Learned estimates of DFT results for possibly hypothetical materials (not simulated directly).

formula	symmetry	case	theory	remark	result
hexagonal Ca$_5$P$_3$H	P6$_3$/mcm, hexagonal	-	ML-r²SCAN	-	hole mass 0.282 m_e
zinc(0001) in contact with beryllium aluminate (100)	-	-	ML-r2SCAN+rVV10 with HSE06 band edges	-	electron barrier 4.48 eV
Cl dissolved in Ta at 600 K	-	-	ML-r²SCAN	-	free energy of segregation to grain boundaries -1.94 eV
Cu$_3$Au(111)–1L zirconium trisulfide interface	-	-	ML-r2SCAN+rVV10 with HSE06 band edges	this method failed a lab check	electron barrier 0.12 eV
hexagonal Ba$_7$SrLu$_2$Mn$_6$O$_{24}$	P$\bar{6}$m2, hexagonal	-	ML-r2SCAN+U	without LO-TO splitting	highest zone-center phonon 787 cm-1
monoclinic HgSnS$_3$	P2$_1$/m, monoclinic	nitrogen incorporated on the sulfur sublattice (N$_\text{S}$)	ML-HSE	further charges may be stable	transition level above valence band (+1/0) 0.59 eV
La3Ni2In3	P-31m	-	ML-r²SCAN	-	plasma frequency 3.06 eV
trigonal GeO$_2$	P3$_1$21, trigonal	bismuth incorporated on the germanium sublattice (Bi$_\text{Ge}$)	ML-r2SCAN with HSE06 band edges	further charges may be stable	transition level above valence band (0/-1) 3.29 eV
monoclinic Ti$_2$NbB$_6$	C2/m, monoclinic	-	ML-HSE	-	predicted band gap 0.00 eV
orthorhombic La$_2$In$_2$Sn	Cmcm, orthorhombic	-	ML-r²SCAN	-	shear modulus 32.3 GPa
amorphous S$_{58}$Se$_{36}$Si$_6$	-	-	ML-r2SCAN+rVV10	a learned potential made the glass	formation energy 0.00 eV/atom
cesium fluoride (100)/AlInN$_2$(010) [wurtzite (10-10)] stack, lattice match 2	-	-	ML-r2SCAN+rVV10 with HSE06 band edges	-	valence offset (film less substrate) -3.43 eV
tetragonal Sn	I4$_1$/amd, tetragonal	Ag at infinite dilution	ML-r²SCAN	-	heat of solution from its element 0.42 eV
NdMg$_2$(111) grown on cubic carbon(110), lattice match 2	-	-	ML-r2SCAN+rVV10	this method failed a lab check	work of separation 3.62 J/m²
cubic Ge	Im$\bar{3}$m, cubic	Ba at infinite dilution	ML-r²SCAN	-	heat of solution from its element 1.53 eV
cubic Mn$_3$AuAs	Pm$\bar{3}$m, cubic	-	ML-GGA-PBEsol	-	resistivity at 300 K 54 μΩ cm
trigonal Fr$_2$LiGaF$_6$	P$\bar{3}$m1, trigonal	-	ML-r²SCAN	-	electron effective mass 0.46 m_e
amorphous Y$_{0.54}$Si$_{0.23}$Hf$_{0.15}$Ga$_{0.08}$O$_{1.69}$	-	-	ML-r2SCAN+rVV10	a learned potential made the glass	formation energy -3.52 eV/atom
amorphous Ti$_{0.65}$Y$_{0.2}$Si$_{0.15}$O$_{1.9}$	-	-	ML-r²SCAN	a learned potential made the glass	formation energy -3.06 eV/atom
monoclinic AuRhS$_2$	C2/c, monoclinic	-	ML-DD-r2SCANH with spin-orbit coupling	-	predicted band gap 0.92 eV
rhombohedral Sr$_6$CaHf(BO$_3$)$_6$	R$\bar{3}$, rhombohedral	niobium incorporated on the hafnium sublattice (Nb$_\text{Hf}$)	ML-HSE	further charges may be stable	transition level above valence band (+1/0) 3.26 eV
CoIn$_2$/silicon(111) Schottky contact, with interfacial Be	-	-	ML-r2SCAN with HSE06 band edges	this method failed a lab check	electron barrier 0.59 eV
monoclinic TlAg$_2$B$_3$Al$_4$Se$_{12}$	P2$_1$, monoclinic	temperature: 300	ML-r²SCAN	-	mean lattice thermal conductivity with one isotope of each element at 300 K by the Boltzmann equation in r2SCAN 0.44 W/(m K)
Ba3SiGe3B2Au6	P-1	(-211) surface	ML-r²SCAN	-	surface energy 0.65 J/m2
monoclinic Gd$_3$Si$_2$O$_6$Cl$_5$	C2/m, monoclinic	interstitial oxygen (O$_\text{i}$)	ML-HSE	further charges may be stable	transition level above valence band (+1/0) 1.15 eV
Lu$_3$Ga/a-Al$_2$O$_3$ stack, interfacial oxygen 4.5 nm⁻²	-	-	ML-r²SCAN	a learned potential made the glass	unrelaxed work of separation 3.69 J/m²
Ca$_3$SnO(110) grown on AgCu$_2$PS$_4$(110)	-	-	ML-r2SCAN+rVV10	this method failed a lab check	work of separation 1.18 J/m²
Al2CoAu	Imm2	-	ML-r²SCAN	-	plasma frequency 4.04 eV
hexagonal Zr$_6$MnTe$_2$ (10$\bar{1}$0) surface	P$\bar{6}$2m, hexagonal	-	ML-RPBE	-	adsorption energy of OH by RPBE -2.12 eV
monoclinic SrGd$_2$BeO$_5$	P2$_1$/c, monoclinic	-	ML-r²SCAN	-	electronic permittivity by r2SCAN 4.14
monoclinic Cu$_2$WO$_5$	C2/m, monoclinic	-	ML-r²SCAN	-	predicted band gap 0.91 eV
CoIrAsO6	F-43m	-	ML-r2SCAN+U	-	bulk modulus 201 GPa